According to ML-r2SCAN+rVV10, YAg2Sb2O4Se2 in I4/mmm, tetragonal has a shear sound velocity of 2.53 km/s.

According to ML-r2SCAN meta-GGA, Fe2MnRhO8 in Cmmm, orthorhombic has a shear sound velocity of 4.08 km/s.

According to ML-r2SCAN meta-GGA, SrIr4P3 in R-3m, rhombohedral has a shear sound velocity of 2.50 km/s.

According to ML-r2SCAN meta-GGA, Ba3Ra2Ag10Ge5Se10S10 in P-1, triclinic has a shear sound velocity of 1.70 km/s.

At the ML-r2SCAN+U level, V6OF11 in P1, triclinic shows a shear sound velocity of 3.18 km/s.

At the ML-r2SCAN+rVV10 level, Ge5Ac3S8 in R-3m, rhombohedral shows a shear sound velocity of 2.02 km/s.

At the ML-r2SCAN meta-GGA level, Ta2Nb2Ni2Pt3 in Cmmm shows a shear sound velocity of 2.58 km/s.

At the ML-r2SCAN meta-GGA level, TaNb14Ru in P4/mmm shows a shear sound velocity of 2.00 km/s.

According to ML-r2SCAN meta-GGA, La3Ag3Al8 in Immm, orthorhombic has a shear sound velocity of 3.07 km/s.

According to ML-r2SCAN meta-GGA, PaZn2CoAu in Fm-3m, cubic has a shear sound velocity of 1.81 km/s.

At the ML-r2SCAN meta-GGA level, Cu8P in I4/mmm, tetragonal shows a shear sound velocity of 2.39 km/s.

According to ML-r2SCAN meta-GGA, Sr3NpO6 in P21/c has a shear sound velocity of 2.71 km/s.

At the ML-r2SCAN meta-GGA level, ScNb4Al3 in Pmmm, orthorhombic shows a shear sound velocity of 3.10 km/s.

According to ML-r2SCAN+rVV10, In4Se3Co in P6_3mc, hexagonal has a shear sound velocity of 1.70 km/s.

According to ML-r2SCAN meta-GGA, CoGa2Se4 in P-42m, tetragonal has a shear sound velocity of 2.31 km/s.

At the ML-r2SCAN meta-GGA level, Ir3Ru2Ag in P4/mmm, tetragonal shows a shear sound velocity of 2.95 km/s.